ML-HSE06 gives the (0001) surface of ZrSeS (R-3m) (from the bulk band edges) an ionization potential of 6.4 eV.

ML-r2SCAN predicts that the (121) orthorhombic LiCaTa<sub>2</sub>O<sub>6</sub>F surface (Imma) (from the bulk band edges) has an ionization potential of 7.6 eV.

ML-HSE06 gives the (0001) trigonal YPtNbO<sub>6</sub> surface (P-31c) (from the bulk band edges) an ionization potential of 7.2 eV.

ML-HSE06 gives the (101) tetragonal BeSnSb<sub>2</sub> surface (I-42d) (from the bulk band edges) an ionization potential of 4.5 eV.

ML-HSE06 gives the (0001) trigonal CaZn(SO<sub>4</sub>)<sub>2</sub> surface (P-3) (from the bulk band edges) an ionization potential of 7.9 eV.

ML-r2SCAN+rVV10 gives the (100) orthorhombic Sr<sub>5</sub>P<sub>4</sub> surface (Cmce) (from the bulk band edges) an ionization potential of 4.6 eV.

ML-HSE06 predicts that the (010) surface of Ra3La2(PO4)4 (P21/c) (from the bulk band edges) has an ionization potential of 7.0 eV.

ML-HSE06 gives a (0001)-oriented surface of trigonal silicon dioxide (SiO<sub>2</sub>) (P3<sub>1</sub>21) (from the bulk band edges) an ionization potential of 11.2 eV.

ML-HSE06 predicts that the (011) surface of BaSr2SO4 (Cmcm) (from the bulk band edges) has an ionization potential of 4.1 eV.

ML-r2SCAN+rVV10 predicts that the (101) tetragonal Ba<sub>4</sub>Sb<sub>2</sub>O surface (I4/mmm) (from the bulk band edges) has an ionization potential of 2.3 eV.

ML-HSE06 predicts that the (100) surface of GaIn4P5 (Imm2) (from the bulk band edges) has an ionization potential of 5.5 eV.

ML-HSE06 gives a (110)-oriented surface of orthorhombic LiMg(CO<sub>3</sub>)(OH) (Pmn2<sub>1</sub>) (from the bulk band edges) an ionization potential of 7.4 eV.

ML-r2SCAN+rVV10 predicts that the (010) monoclinic SiSn<sub>3</sub>Te<sub>8</sub>Se<sub>24</sub> surface (Pc) (from the bulk band edges) has an ionization potential of 5.7 eV.

ML-r2SCAN gives the (100) monoclinic PdAu<sub>2</sub>F<sub>8</sub> surface (P2<sub>1</sub>/c) (from the bulk band edges) an ionization potential of 8.6 eV.

ML-HSE06 predicts that the (10-2) surface of C7H17NaO10 (P21) (from the bulk band edges) has an ionization potential of 6.9 eV.

ML-r2SCAN predicts that the (01-12) rhombohedral SrZr<sub>4</sub>(AsO<sub>4</sub>)<sub>6</sub> surface (R-3) (from the bulk band edges) has an ionization potential of 8.1 eV.

ML-r2SCAN predicts that the (011) monoclinic La<sub>4</sub>Al<sub>2</sub>O<sub>9</sub> surface (P2<sub>1</sub>/c) (from the bulk band edges) has an ionization potential of 5.6 eV.

ML-r2SCAN predicts that the (110) tetragonal CsRb<sub>2</sub>SnF<sub>7</sub> surface (P4/mbm) (from the bulk band edges) has an ionization potential of 6.5 eV.

ML-HSE06 predicts that the (10-12) surface of ZnSO4 (P3m1) (from the bulk band edges) has an ionization potential of 9.5 eV.

ML-HSE06 gives the (110) surface of AgAlS2 (I-42d) (from the bulk band edges) an ionization potential of 6.9 eV.

ML-HSE06 gives the (10-11) hexagonal Ni<sub>2</sub>MnGeO<sub>6</sub> surface (P6<sub>3</sub>/mcm) (from the bulk band edges) an ionization potential of 7.3 eV.

ML-r2SCAN predicts that the (10-10) hexagonal Ac<sub>3</sub>MgInS<sub>7</sub> surface (P6<sub>3</sub>) (from the bulk band edges) has an ionization potential of 5.5 eV.

ML-r2SCAN+U gives the (110) monoclinic Sc<sub>2</sub>VN<sub>5</sub> surface (C2/c) (from the bulk band edges) an ionization potential of 5.0 eV.

ML-HSE06 predicts that the (102) monoclinic TeGe<sub>2</sub> surface (P2<sub>1</sub>/c) (from the bulk band edges) has an ionization potential of 4.6 eV.